Approximate values from a learned model

According to ML-r2SCAN, AuPdNbTi (P4mm) has an estimated band-gap energy of 0.0 eV.

At the ML-r2SCAN+rVV10 with HSE06 band edges level, Bi(0001) on ZnGa2O4(001) (spinel structure) shows an n-type barrier height of 1.0 eV.

According to ML-r2SCAN, the AgIr/a-ZrO₂ interface, with 4.5 O/nm² at the interface (remark: a learned potential made the glass) has an unrelaxed work of adhesion of 2.4 J m-2.

According to ML-r2SCAN with HSE06's shift, amorphous Ga44B44Ca12 oxide (remark: a learned potential made the glass; this method failed a lab check) has an estimated Tauc optical gap of 4.9 eV.

According to ML-r2SCAN+U, with HSE06's ε∞, FeMnLi₄Rb₄Ge₂O₁₂ (C2) has a static εr of 9.

According to ML-r2SCAN with HSE06 band edges, the H interstitial in Sn₂RuNiNb₂ (I-42d) (optimal growth conditions for forming the defect) (remark: further charges may be stable) has a formation energy ΔEf with the Fermi level at the center of the bandgap of 0.7 eV.

According to ML-r2SCAN, quasi-harmonic to first order, Cd4MnTe5 (I-4) has an αV/3 at 300 K (r2SCAN) of 6 ×10⁻⁶ K⁻¹.

According to ML-HSE06, HoLiTe₂ (I4₁/amd) has an optical permittivity ε_opt of 7.6.

According to ML-r2SCAN+rVV10 with HSE06 band edges, the Cd(0001)–AlF₃(11−20) (rhombohedral trifluoride type) interface has an n-type barrier height of 1.1 eV.

According to ML-r2SCAN, a ScPd contact on InGaAs₂(001) has an interfacial energy per unit area (γ_int) of -0.1 J m-2.

At the ML-r2SCAN level, Ir₉NiW₂ (P4/mmm) shows a plasma energy ħω_p of 4.3 eV.

At the ML model of a dielectric-dependent hybrid + spin-orbit coupling level, a BaZrO₃/La₀.₅Bi₀.₅InO₃ heterostructure on LaInO₃(001) (remark: this method failed a lab check) shows a conduction band offset Ec(La₀.₅Bi₀.₅InO₃) − Ec(BaZrO₃) of -0.3 eV.